Throughout this document, values are a machine-learned model's estimates of what the named functional would produce, not calculations or measurements. Some random noise has been added.

The entry for In on Si's site next to Sn on Si's site in diamond cubic Si (Fd-3m) records the estimated HSE06 hybrid DFT E_b for neutral defects (positive if bound) as 0.2 eV.
Estimated r2SCAN meta-GGA | bismuth on a host lattice site at the interface that SiGe (100) forms with a-Nb₀.₉Ti₀.₁O₂.₄₅ (remark: an idealized interface; a learned potential made the glass) | segregation energy (energy change on moving the dopant from inside the semiconductor to its most stable interface site) | -1.5 eV
When an As-site vacancy adjacent to a Zn-on-Ga substitution (VAs–ZnGa) in CuAu-I ordered As2GaIn (P-4m2, an ordered alloy) is treated with estimated HSE06 hybrid DFT, the association energy for neutral defects (> 0 is attractive) is 1.2 eV.
Within the estimated r2SCAN meta-GGA approximation, the relaxed separation energy per unit area for the interface between Ag (111) and β-YF3-type YF₃ (111) containing 6.7 atoms of zirconium per square nanometre (remark: not checked against measurements) takes the value 1.4 J/m2.
